# Predictions of a model fitted to DFT for known or invented materials (not first-principles results)

Crystal  Method  Remark  Electron Schottky barrier [eV]
monolayer GaS supported on TaN(100)  ML-r²SCAN+rVV10 with HSE06 band edges  this method failed a lab check  0.7